compound & symmetry & theory & effective mass of holes [mₑ] \\
\hline
triclinic LiBi$_{3}$Cl$_{4}$O$_{8}$ & P1, triclinic & ML-r2SCAN & 2.83 \\
triclinic C$_{28}$H$_{22}$Cl$_{4}$N$_{2}$Mn & P$\bar{1}$, triclinic & ML-r2SCAN+rVV10 & 21.3 \\
monoclinic Y$_{2}$MoN$_{4}$ & P2$_{1}$/c, monoclinic & ML-r2SCAN & 1.68 \\
Ba3Y3Ag3Au2Se9S & Cmcm & ML-r2SCAN & 0.69 \\
tetragonal Fr$_{2}$TiVO$_{6}$ & I4/mmm, tetragonal & ML-r2SCAN+U & 3.4 \\
LaS2 & I4/mcm & ML-r2SCAN+rVV10 & 0.56 \\
orthorhombic Sr$_{2}$CrS$_{4}$ & Pnma, orthorhombic & ML-r2SCAN+U & 2.13 \\
monoclinic Pb$_{5}$TeO$_{8}$ & P2$_{1}$/c, monoclinic & ML-r2SCAN & 3.01 \\
monoclinic Li(XeF$_{2}$)$_{3}$(VF$_{6}$) & P2$_{1}$, monoclinic & ML-r2SCAN+rVV10 & 14.0 \\
monoclinic LaICl$_{2}$ & C2/m, monoclinic & ML-r2SCAN+rVV10 & 2.31 \\
Ba2CrPu3O12 & R-3m & ML-r2SCAN & 6.6 \\
monoclinic C$_{14}$H$_{8}$MnN$_{8}$ & C2/c, monoclinic & ML-r2SCAN+rVV10 & 16.3 \\
K3Bi3W8Br4O28 & P1 & ML-r2SCAN & 3.4 \\
rhombohedral CaLa$_{2}$VO$_{6}$ & R$\bar{3}$, rhombohedral & ML-r2SCAN+U & 9.7 \\
TiRuO6 & R-3 & ML-r2SCAN+U & 2.11 \\
trigonal Sr$_{2}$Nd$_{2}$P$_{6}$WO$_{23}$ & P$\bar{3}$, trigonal & ML-r2SCAN & 11.8 \\